Machine-learning estimates

Mg5K5Br9F6 (space group P63/mmc, hexagonal)
functional: ML-HSE06
estimated band gap: 5.49 eV